Neural-network predictions for real and hypothetical materials:

Calculations on Nb3Au2Xe5F35 [Cm] with ML-r2SCAN+rVV10 yield an estimated E_gap of 1.96 eV. With ML-HSE06+SOC, we obtain for the ZnCdSe (50% Zn)/In0.125Al0.75Ga0.125As0.625Sb0.375 heterojunction on a (001) In0.375Al0.625As substrate (remark: this method failed a lab check) a valence band offset ΔEv (positive if lower in the second layer) of -1.02 eV. Calculations on a-Hf0.61Sr0.24Si0.08Zr0.07O1.76 with ML-DFT (r2SCAN) (remark: a learned potential made the glass) yield an εs of 15.8. With ML-HSE06+SOC, we obtain for In0.5Ga0.5As0.8125P0.1875/In0.75Ga0.25As0.3125P0.6875 on InAs0.9375P0.0625(001) (remark: this method failed a lab check) a conduction band offset ΔEc (positive if lower in the first layer) of 0.15 eV. Calculations on ScRu/GaN(10-10) with ML-r2SCAN with HSE06 band edges (remark: this method failed a lab check) yield an n-SBH of 0.83 eV. With ML-DFT (r2SCAN), we obtain for NiBi2 on InAs(001) an interfacial energy per unit area (γ_int) of 0.50 J/m^2. With ML-DFT (r2SCAN), we obtain for Cs7PoO7 [P-4] a B0 of 23.3 GPa. With ML-r2SCAN+rVV10, we obtain for monoclinic UNbAsSe6 [C2/m] (remark: without LO-TO splitting) a maximum zone-center phonon frequency (no LO-TO splitting) of 263 cm⁻¹. With ML-r2SCAN+U+rVV10, we obtain for MnO2 [C2/m] (remark: without LO-TO splitting) a maximum zone-center phonon frequency (no LO-TO splitting) of 774 cm⁻¹. Calculations on Cu replacing Ni (CuNi) in monoclinic Sr2Be3NiO6 [C2/m] (growth conditions giving the lowest defect formation energy) with ML-r2SCAN with HSE06 band edges (remark: further charges may be stable) yield a formation energy for EF in the middle of the band gap of 0.60 eV. Calculations on monoclinic Pt2InGa [P21/m] with ML-DFT (r2SCAN) yield a free-carrier plasma frequency of 6.17 eV. Calculations on Mg replacing In (MgIn) in monoclinic double perovskite Sr2InNbO6 (growth conditions giving the lowest defect formation energy) with ML-r2SCAN with HSE06 band edges (remark: further charges may be stable) yield a formation energy for EF in the middle of the band gap of -0.52 eV.